Neural-network predictions for known or invented materials

ML-r2SCAN+rVV10 run on Bi2CuInO6 in Pbca finished: bulk elastic modulus = 107 GPa
ML-r2SCAN meta-GGA run on Cu8Mo2Ir2O15 in F-43m finished: bulk elastic modulus = 124 GPa
ML-r2SCAN+rVV10 run on hexagonal Na10Te3 in P63/m finished: bulk elastic modulus = 12.8 GPa
ML-r2SCAN meta-GGA run on tetragonal CaZr2Pt3 in P4/mmm finished: bulk elastic modulus = 119 GPa
ML-r2SCAN meta-GGA run on rhombohedral La11ZnCo3Bi5 in R3m finished: bulk elastic modulus = 47.9 GPa
ML-r2SCAN meta-GGA run on rhombohedral Ti2SiC3 in R3m finished: bulk elastic modulus = 242 GPa
ML-r2SCAN meta-GGA run on orthorhombic ZrZnGe in Pnma finished: bulk elastic modulus = 125 GPa
ML-r2SCAN meta-GGA run on orthorhombic V6Mn5Ni in Immm finished: bulk elastic modulus = 100 GPa
ML-r2SCAN meta-GGA run on orthorhombic Th6Sc8AlGa2Sn2 in Cmmm finished: bulk elastic modulus = 67 GPa
ML-r2SCAN meta-GGA run on rhombohedral Au3Ti8N6 in R-3m finished: bulk elastic modulus = 215 GPa
ML-r2SCAN meta-GGA run on triclinic Y16O23 in P1 finished: bulk elastic modulus = 143 GPa
ML-r2SCAN meta-GGA run on orthorhombic NbCuZnGa in Pmmm finished: bulk elastic modulus = 151 GPa